Surrogate-model predictions

ML-predicted r²SCAN+rVV10 gives rhombohedral RbDyO$_2$ (10$\bar{1}$1) on a monoclinic ZnSiO$_3$ (110) substrate a work of separation of 1.13 J/m².

ML-predicted r²SCAN+rVV10 predicts that C2/c Ta2O5(100) on Pnnm FeP2(010) has a work of separation of 1.4 J/m².

ML-predicted r²SCAN+rVV10 gives 2H-AgAlO$_2$ (10$\bar{1}$0) on a zinc-blende BeTe (110) substrate a work of separation of 0.73 J/m².

ML-predicted r²SCAN+rVV10 gives I4/mmm La2BiO2(103) on R-3m RbHoSe2(10-14) (remark: this method failed a lab check: work of separation) a work of separation of 1.02 J/m².